Surrogate-model predictions

ML-estimated HSE06 gives Be<sub>Si</sub>–Ga<sub>Si</sub> in β-SiC (remark: shallow levels aren't counted) a transition level above valence band (-1/-2) of 0.94 eV.